Learned estimates of DFT results for materials that may not exist (not calculations)

the β-Al1.25In0.25Ga0.5O3/β-(AlxIn1−x)2O3 (x = 0.75) interface, pseudomorphic on β-Al0.5Ga1.5O3(010) was studied in an ML model of a dielectric-dependent hybrid + SOC (remark: this method failed a lab check), where its electron barrier from the first layer into the second equals 0.03 eV. Within an ML model of a dielectric-dependent hybrid + SOC, the yttrium scandate/lead titanate interface, pseudomorphic on LaInO3(001) (remark: this method failed a lab check) is found to have an electron barrier from the first layer into the second of -2.91 eV. Within an ML model of a dielectric-dependent hybrid + SOC, the BaZrxTi1−xO3 (x = 0.5)/lead metastannate interface, pseudomorphic on Ba0.5Ca0.5Hf0.5Ti0.5O3(001) (remark: this method failed a lab check) is found to have an electron barrier from the first layer into the second of -0.42 eV. the PbZrxSn1−xO3 (x = 0.75)/PbZrxTi1−xO3 (x = 0.25) interface, pseudomorphic on Ba0.5Sr0.5TiO3(001) was studied in an ML model of a dielectric-dependent hybrid + SOC (remark: this method failed a lab check), where its electron barrier from the first layer into the second equals -0.47 eV. Within an ML model of a dielectric-dependent hybrid + SOC, the KTaxNb1−xO3 (x = 0.25)/LaAlxY1−xO3 (x = 0.5) interface, pseudomorphic on BaZr0.5Ti0.5O3(001) (remark: this method failed a lab check) is found to have an electron barrier from the first layer into the second of 3.43 eV. Within an ML model of a dielectric-dependent hybrid + SOC, the KTaxSb1−xO3 (x = 0.75)/BaxPb1−xSnO3 (x = 0.5) interface, pseudomorphic on K0.5Ag0.5TaO3(001) (remark: this method failed a lab check) is found to have an electron barrier from the first layer into the second of -0.44 eV. Within an ML model of a dielectric-dependent hybrid + SOC, the PbZrxSn1−xO3 (x = 0.75)/lead hafnate interface, pseudomorphic on Ba0.5Pb0.5SnO3(001) (remark: this method failed a lab check) is found to have an electron barrier from the first layer into the second of 0.11 eV. Within an ML model of a dielectric-dependent hybrid + SOC, the yttrium scandate/silver niobate interface, pseudomorphic on Ba0.5Pb0.5TiO3(001) (remark: this method failed a lab check) is found to have an electron barrier from the first layer into the second of -3.59 eV.